Estimates, from a fitted model

For each compound: ML-estimated a-axis lattice constant [Angstrom]; ML-estimated volume per atom [Å³]; ML-estimated polycrystalline shear modulus [GPa]; ML-estimated volume modulus [GPa]; ML-estimated formation enthalpy [eV atom⁻¹]
Co₃Si₀.₁₂In₁.₈₈S₂ (space group R3̄m) 5.88 15.93 52 97 -0.40
SmNiSbO (space group P4/nmm) 4.04 17.89 36 92 -1.79
Re0.6Ru0.4 (space group P63/mmc) 2.78 14.20 190 340 -0.11
ZrV₁.₉₆Fe₀.₀₄ (space group Fd3̄m) 8.2 17.00 26 130 -0.07
AlVRh (space group P6̄2m) 4.83 13.98 74 183 -0.59
NiSe₆O₁₃ (space group R3̄) 10.0 13.77 23 39.8 -0.89
Cu₂Te₂S₅Br₂ (space group P4̄) 9.0 24.9 12 22.4 -0.20
La₂Cu₁₇ (space group R3̄m) 7.3 14.43 40 105 -0.09
PrAgO₂ (space group R3̄m) 3.70 18.57 27 98 -2.35
K₁₁LiAg₄Te₁₆ (space group I4̄2m) 8.0 35.6 9 17.7 -0.76
Ir0.89Mo0.11 (space group Fm-3m) 6.8 14.21 220 339 -0.14
La₅Sb₃Br (space group P6₃/mcm) 10.0 30.3 30 61 -1.40
Er₅Al₃ (space group P6₃/mcm) 9.1 25.1 35 64 -0.41
BaTm₂SiS₆ (space group R3) 9.8 22.9 29 58 -1.95
Y₂.₇CdMg₂.₃ (space group F4̄3m) 7.7 26.7 25 50.0 -0.22
Eu₀.₉₇Ba₀.₀₃Au₃ (space group R3̄m) 6.5 21.1 26 84 -0.57
CsBa₄Fe₄C₄Au (space group I4/mmm) 5.60 23.6 21 45.9 -0.13
Cu2SnRh (space group Fm-3m) 6.21 14.14 50 150 -0.26
RuTa₇O₂₄ (space group P4/nmm) 5.58 14.38 65 135 -2.63
Nb₃Ni (space group Pm3̄n) 5.12 16.28 80 205 -0.11
YAgS₂ (space group R3̄m) 4.15 22.4 22 62 -1.58
SmSi₂Ni₁₀ (space group P4/nmm) 7.9 12.21 79 180 -0.44
Ba₃CuIr₂O₉ (space group P6₃/mmc) 5.53 13.84 37 113 -1.88
AgAlGe₀.₉Si₀.₁ (space group F4̄3m) 7.6 18.31 33 83 -0.06
LuNbSe2 (space group P-6m2) 3.79 20.4 53 101 -1.36
Nd4Se (space group Pm-3m) 4.72 30.1 25 45.6 -0.82
Cd₂AlAgSe₄ (space group I4̄2m) 5.98 25.9 17 53 -0.70
Li₃PrSb₂ (space group P3̄m1) 4.58 22.3 33 43.9 -0.92
HoNGe (space group F4̄3m) 3.75 16.50 59 114 -1.20
SmMg₂F₇ (space group P4₁2₁2) 6.7 12.56 43 81 -4.05
Rb2YLiF6 (space group Fm-3m) 8.0 15.78 22 40.9 -3.64
Al₃Ir₂ (space group I4/mmm) 3.64 14.37 100 205 -0.87